Output of a DFT surrogate for possibly hypothetical materials

Task: estimate the ML-r2SCAN meta-GGA result for CuIrY₂ (space group Amm2).
Answer: cohesive energy 5.41 eV/atom

Task: estimate the ML-r2SCAN meta-GGA result for NBi2 (space group C2/m).
Answer: cohesive energy 3.09 eV/atom

Q: What does ML-r2SCAN meta-GGA give for AlHf2SiN5 (space group C2/m)?
A: The cohesive energy is 6.55 eV/atom.

Task: estimate the ML-r2SCAN meta-GGA result for Sr2Hf3Zn3Cu15Pd8 (space group R-3m).
Answer: cohesive energy 4.12 eV/atom

Q: What does ML-r2SCAN meta-GGA give for AlK₂H₄F (space group P4/mmm)?
A: The cohesive energy is 2.87 eV/atom.

Task: estimate the ML-r2SCAN+rVV10 result for BaSrRh2Si2 (space group P4mm).
Answer: cohesive energy 5.08 eV/atom

Task: estimate the ML-r2SCAN meta-GGA result for GeRu₇O₁₆ (space group Cmmm).
Answer: cohesive energy 5.14 eV/atom

Task: estimate the ML-r2SCAN meta-GGA result for Ga₄Ir₃ (space group R3̄m).
Answer: cohesive energy 5.15 eV/atom